ML estimates for known or invented materials.

## ZrS2 (0001) (P-3m1)/Bi2TeO5 (100) (Aem2) junction
ML-r2SCAN+rVV10 with HSE06 band edges results
valence band offset ΔEv (positive if lower in Bi2TeO5): -0.58 eV

## BaBr2 (101) (Pnma)/ZnS (110) (F-43m) junction
ML-r2SCAN+rVV10 with HSE06 band edges results
valence band offset ΔEv (positive if lower in ZnS): -1.02 eV